# Surrogate-model predictions for real and hypothetical materials (not first-principles results)

formula, symmetry, theory, estimated bandgap [eV]
AgInPoTe, "I2_12_12_1, #24", ML-HSE06 hybrid DFT, 0.34